Hg₂MgTe₃ [No. 44], Mg on the Te site
functional: ML-DD-RSH-CAM
remark: further charges may be stable
E_c − ε(-1/0): 0.08 eV

NaAsP8S8 [P2/c]
functional: ML-r2SCAN+rVV10
estimated minimum direct band gap: 2.41 eV

NaVO₃ [No. 61]
functional: ML-HSE06
energy by which FM order is favored over the best competing order: -1 meV per magnetic atom

Co₅Ru₆Fe [No. 71]
functional: ML-r2SCAN
Poisson's ratio σ: 0.289

BiY₄SeO₂ [No. 10]
functional: ML-r2SCAN
633 nm reflectance: 38.3 %

Ga₂Ni₂AgBa [No. 164]
functional: ML-r2SCAN
sound velocity v_T (shear mode): 1.92 km/s

Bi₆Y₇Pb₂SrTe₂₄ [No. 160]
functional: ML-r2SCAN+rVV10
cell volume per atom: 35.6 Å3/atom

V₂Ca₂O₇ [No. 12]
functional: ML-r2SCAN+U
second-order elastic constant C44: 37.7 GPa

NiY₃C [No. 187]
functional: ML-r2SCAN
Debye-averaged speed of sound: 2.66 km/s

P63/mmc LiO(0001) on Pnma PtGe(001)
functional: ML-r2SCAN+rVV10
d_min (film–substrate): 1.92 Å

Zn₃AgGa₆ [No. 186]
functional: ML-r2SCAN
magnetic moment: 0.000 Bohr magnetons per atom

TaZn2 [P63/mmc]
functional: ML-r2SCAN
smallest principal Drude plasma energy ħω_p: 2.59 eV